Crystal; Symmetry; System; Functional; Remark; Result
GeThBr6; R-3, no. 148; -; ML-HSE06; -; estimated energy gap 3.62 eV
SnPdCa; Pnma, no. 62; (001) facet; ML-r2SCAN; -; specific surface energy 1.04 J/m2
amorphous Lu81Cu19; -; -; ML-r2SCAN; a learned potential made the glass; ΔE_form -0.05 eV/atom
Sn4In3AuBa2; P-4m2, no. 115; Ba vacancy hopping, path: the easiest; ML-r2SCAN on a learned potential's paths; -; migration energy barrier 1.84 eV